Approximate values from a learned model for real and hypothetical materials:

ML-r²SCAN run on amorphous Ni35B33Si32 oxide (remark: a learned potential made the glass) finished: static dielectric constant = 5.54
ML-r²SCAN run on glassy lanthanum hafnium oxynitride (Hf/(La+Hf) = 0.1, N/(N+O) = 0.06) (remark: a learned potential made the glass) finished: static dielectric constant = 26.7
ML-r²SCAN run on amorphous Bi61Si39 oxynitride with 35% N (remark: a learned potential made the glass) finished: static dielectric constant = 19.7
ML-r²SCAN run on glassy Ga₀.₇₄Y₀.₂₆O₁.₅ (remark: a learned potential made the glass) finished: static dielectric constant = 13.2
ML-r²SCAN run on glassy Sb₀.₄₅S₀.₄₃Ge₀.₁₂ (remark: a learned potential made the glass) finished: static dielectric constant = 22.5
ML-r²SCAN run on glassy Si₀.₇₃B₀.₁₄P₀.₀₈Ge₀.₀₅O₁.₉₇ (remark: a learned potential made the glass) finished: static dielectric constant = 3.85
ML-r²SCAN run on glassy Te₀.₄₃Sr₀.₃Ge₀.₂₇ (remark: a learned potential made the glass) finished: static dielectric constant = 19.8
ML-r²SCAN run on amorphous In11Se73S16 (remark: a learned potential made the glass) finished: static dielectric constant = 10.7
ML-r²SCAN run on glassy B₀.₅₇Si₀.₄Mg₀.₀₃O₁.₆₉ (remark: a learned potential made the glass) finished: static dielectric constant = 3.68
ML-r²SCAN run on glassy magnesium silicon oxynitride (Si/(Mg+Si) = 0.44, N/(N+O) = 0.34) (remark: a learned potential made the glass) finished: static dielectric constant = 9.1
ML-r²SCAN run on glassy Si₀.₅₂Al₀.₄₈O₁.₇₆ (remark: a learned potential made the glass) finished: static dielectric constant = 5.52
ML-r²SCAN run on glassy Ge₀.₅₈Se₀.₃₁Te₀.₁₁ (remark: a learned potential made the glass) finished: static dielectric constant = 24.0
ML-r²SCAN run on glassy Si₀.₆₆P₀.₁₇Y₀.₀₉B₀.₀₈O₂ (remark: a learned potential made the glass) finished: static dielectric constant = 4.70
ML-r²SCAN run on glassy Co₀.₆₁B₀.₃₄O₀.₀₅ (2.595 g/cc) (remark: a learned potential made the glass) finished: static dielectric constant = 14.8
ML-r²SCAN run on glassy Se₀.₆₄Sb₀.₃₁Ge₀.₀₅ (remark: a learned potential made the glass) finished: static dielectric constant = 23.0
ML-r²SCAN run on glassy B₀.₅₅Ge₀.₄₅O₁.₇₂ (remark: a learned potential made the glass) finished: static dielectric constant = 4.46
ML-r²SCAN run on glassy Sn₀.₆₂Ge₀.₁₉Ti₀.₁₉O₂ (remark: a learned potential made the glass) finished: static dielectric constant = 14.6
ML-r²SCAN run on glassy As₀.₄₈Se₀.₄₁P₀.₁₁ (remark: a learned potential made the glass) finished: static dielectric constant = 12.8
ML-r²SCAN run on glassy In₀.₆Ti₀.₄O₁.₇ (remark: a learned potential made the glass) finished: static dielectric constant = 20.8
ML-r²SCAN run on glassy silicon boron strontium oxynitride (B/(Si+B+Sr) = 0.21, Sr/(Si+B+Sr) = 0.03, N/(N+O) = 0.56) (remark: a learned potential made the glass) finished: static dielectric constant = 6.30
ML-r²SCAN run on amorphous Al69Te18Ti13 oxide (remark: a learned potential made the glass) finished: static dielectric constant = 11.9
ML-r²SCAN run on glassy Y₀.₆₇Ti₀.₁₉La₀.₁₄O₁.₅₉ (remark: a learned potential made the glass) finished: static dielectric constant = 20.7
ML-r²SCAN run on glassy Ge₀.₆₉In₀.₂₂Sn₀.₀₉O₁.₈₉ (remark: a learned potential made the glass) finished: static dielectric constant = 9.5
ML-r²SCAN run on glassy Ta₀.₅₅Ge₀.₂₁Hf₀.₁₃Ti₀.₁₁O₂.₂₇ (remark: a learned potential made the glass) finished: static dielectric constant = 15.6
ML-r²SCAN run on amorphous Bi78Hf14Al8 oxynitride with 19% N (remark: a learned potential made the glass) finished: static dielectric constant = 24.9
ML-r²SCAN run on glassy Zn₀.₅₃Sn₀.₂₉Al₀.₁₂Ga₀.₀₆O₁.₃₈ (remark: a learned potential made the glass) finished: static dielectric constant = 13.4
ML-r²SCAN run on glassy aluminum calcium zirconium oxynitride (Ca/(Al+Ca+Zr) = 0.27, Zr/(Al+Ca+Zr) = 0.06, N/(N+O) = 0.05) (remark: a learned potential made the glass) finished: static dielectric constant = 10.4
ML-r²SCAN run on amorphous Si51Al29B20 oxide (remark: a learned potential made the glass) finished: static dielectric constant = 4.52
ML-r²SCAN run on glassy Ta₀.₇₄Al₀.₁₇Ca₀.₀₉O₂.₂ (remark: a learned potential made the glass) finished: static dielectric constant = 15.6
ML-r²SCAN run on glassy tantalum silicon oxynitride (Si/(Ta+Si) = 0.32, N/(N+O) = 0.3) (remark: a learned potential made the glass) finished: static dielectric constant = 15.4
ML-r²SCAN run on glassy Sb₀.₄₃Te₀.₃₃S₀.₂₄ (remark: a learned potential made the glass) finished: static dielectric constant = 38.1
ML-r²SCAN run on glassy In₀.₃₉Zr₀.₃₁Ga₀.₃O₁.₆₅ (remark: a learned potential made the glass) finished: static dielectric constant = 16.8